Values estimated by a neural network for materials that may not exist (not first-principles results)

At the ML-DFT (r2SCAN) level, MnCoMg4 [F222, No. 22] shows a shear modulus of 33 GPa.
According to ML-hybrid DFT (HSE06), the point defect O_i in SrSn(PO4)2 [C2/c, No. 15] (remark: further charges may be stable) has a transition level above valence band (+1/0) of 1.7 eV.
At the ML-r2SCAN on a learned potential's paths level, silver hopping between interstitial positions in LaSr2Ag4 [Immm, No. 71] (path: the easiest) shows a migration barrier of 0.2 eV.
According to ML-r2SCAN+rVV10, bilayer CaMgP2Se6 (remark: this method failed a lab check) has a work of separation of 0.22 J/m².
At the ML-DFT (r2SCAN) level, CaAu5 [F-43m, No. 216] shows an estimated band gap of 0.0 eV.
At the ML-r2SCAN+rVV10 level, the neutral point defect V_Ga in SrGa2Se2S2 [Cccm, No. 66] (Ga-rich growth conditions) shows a formation energy of 4.6 eV.
At the ML-r2SCAN+rVV10 level, K2Mn2Tl12O12·2H2O [P21/c] shows an electron effective mass of 1.1 m_e.
At the ML-DFT (r2SCAN) level, the (10-14) Sr2GaTe surface [R-3m, No. 166] shows a surface energy of 0.4 J/m2.
At the ML-r2SCAN+rVV10 level, glassy 64.1SnO2–19.6SiO2–8.7Ga2O3–7.6MgO (mol%) (remark: a learned potential made the glass) shows a density of 5.5 g/cm³.
At the ML-HSE06 on a learned potential's paths level, rubidium hopping between interstitial positions in Cs2RbCrO4 [C2, No. 5] (ion charge: 1, path: the easiest) shows a migration barrier of 0.3 eV.
At the ML-DFT (r2SCAN) level, the (110) ScMg2Au surface [F-43m, No. 216] shows a work function of 3.8 eV.
At the ML-DFT (r2SCAN) level, La3Y3Au4 [Amm2, No. 38] shows a formation energy of -0.7 eV/atom.
According to ML-r2SCAN+rVV10, glassy 68.8ZrO2–27.4Ta2O5–3.8TiO2 (mol%) (remark: a learned potential made the glass) has a formation energy of -3.4 eV/atom.
According to ML-r2SCAN+rVV10, glassy 89.5HfO2–10.5Ta2O5 (mol%) (remark: a learned potential made the glass) has a Young's modulus of 142 GPa.
At the ML-hybrid DFT (HSE06) level, GdYbGaAlPo6 [I41/a, No. 88] shows an electronic permittivity of 11.
At the ML-DFT (r2SCAN) level, Nd2Si2O7 [Pa-3] shows an electronic permittivity by r2SCAN of 3.4.
At the ML-DFT (r2SCAN) level, Ru2Si deposited on β-Ga2O3 (-201) shows an interface energy of 1.4 J/m².
According to ML-DFT (r2SCAN), Nb2Ag4RuPd [Amm2, No. 38] has a bulk modulus of 152 GPa.
At the ML-DFT (r2SCAN) level, La3Mg2In [Cmmm] shows a plasma frequency of 2.6 eV.
According to ML-r2SCAN+rVV10, Mn2Nb3Ag4Ge2 [R3m, No. 160] has a formation energy of -0.1 eV/atom.
At the ML-r2SCAN+D3 level, glassy As26Ge13S61 (remark: a learned potential made the glass) shows a formation energy of -0.2 eV/atom.
According to ML-DFT (r2SCAN), melt-quenched amorphous Fe29Ni47B15Sr9 (remark: a learned potential made the glass; the modulus is about 15% above a fully relaxed glass's) has a Young's modulus of 96 GPa.
At the ML-hybrid DFT (HSE06) level, Ag2CoSiTe4 [I-42m, No. 121] shows an estimated band gap of 1.2 eV.
At the ML-DFT (r2SCAN) level, Ba8Sm4Al7Re3Rh [I4mm, No. 107] shows a formation energy of -0.2 eV/atom.
At the ML-r2SCAN+rVV10 level, I4/mcm AgAuF4(100) on Fm-3m Cu(100) (remark: this method failed a lab check) shows a work of separation of 1.8 J/m².
According to ML-DFT (r2SCAN), the (001) surface of Co2SiO4 [I-42d] (from the bulk band edges) has an ionization potential of 6.6 eV.
According to ML-HSE06 on a learned potential's paths, O migration by the interstitial mechanism in ZnBe3O4 [R3m] (path: the easiest) has a migration barrier of 0.7 eV.
At the ML-r2SCAN+U level, the (001) Sr2TiN4 surface [I41/acd, No. 142] (from the bulk band edges) shows an ionization potential of 2.3 eV.
At the ML-r2SCAN+rVV10 level, the (001) FrBaInSe3 surface [P21, No. 4] (from the bulk band edges) shows an ionization potential of 4.5 eV.
According to ML-r2SCAN+rVV10 with HSE06 band edges, monolayer ZrNCl on a ZrSiS electrode (remark: this method failed a lab check) has an electron barrier of 0.3 eV.
At the ML-DFT (r2SCAN) level, a neutral Al vacancy in WAl [Cmmm] (Al-rich) shows a formation energy of 2.1 eV.
According to ML-r2SCAN+rVV10, the (110) Tb2MgSe4 surface [Cmm2, No. 35] (remark: 4f levels left out) has an ionization potential of 5.8 eV.